## La2In (space group P4132), (310) surface
ML-r2SCAN+rVV10 results
work function: 3.1 eV

## (041) orthorhombic Fe<sub>5</sub>NiPt<sub>2</sub> surface (space group Pbam)
ML-DFT-r2SCAN results
work function: 4.8 eV

## (001) orthorhombic YNiCu<sub>2</sub> surface (space group Cmcm)
ML-DFT-r2SCAN results
work function: 3.9 eV

## CuSeS3 (space group P212121), (001) surface
ML-r2SCAN+rVV10 results
work function: 5.2 eV

## (0001) rhombohedral FeCo<sub>2</sub>Al<sub>4</sub> surface (space group R-3m)
ML-DFT-r2SCAN results
work function: 4.3 eV

## SmAsTe (space group P4/nmm), (001) surface
ML-r2SCAN+rVV10 results
work function: 5.6 eV

## (031) orthorhombic MoPd<sub>2</sub>Si<sub>3</sub> surface (space group Pmc2<sub>1</sub>)
ML-DFT-r2SCAN results
work function: 4.7 eV

## (10-11) hexagonal ZrV<sub>2</sub>B<sub>6</sub> surface (space group P6/mmm)
ML-DFT-r2SCAN results
work function: 4.3 eV

## SrRh4Ge6 (space group I4/mmm), (001) surface
ML-DFT-r2SCAN results
work function: 3.2 eV

## (10-1) triclinic Co<sub>9</sub>As<sub>8</sub>Sb<sub>2</sub> surface (space group P-1)
ML-DFT-r2SCAN results
work function: 4.9 eV

## (031) orthorhombic OsIr<sub>2</sub> surface (space group Immm)
ML-DFT-r2SCAN results
work function: 5.4 eV

## (10-12) hexagonal BaSb<sub>3</sub> surface (space group P6<sub>3</sub>/mmc)
ML-r2SCAN+rVV10 results
work function: 3.8 eV

## (001) orthorhombic TiVNb surface (space group Imma)
ML-DFT-r2SCAN results
work function: 3.7 eV

## (100) cubic HfNC<sub>2</sub> surface (space group Fd-3m)
ML-DFT-r2SCAN results
work function: 4.0 eV

## (311) cubic Zn<sub>2</sub>MnAu surface (space group Fm-3m)
ML-DFT-r2SCAN results
work function: 4.2 eV

## (130) orthorhombic V<sub>3</sub>Cs surface (space group Cmcm)
ML-DFT-r2SCAN results
work function: 2.3 eV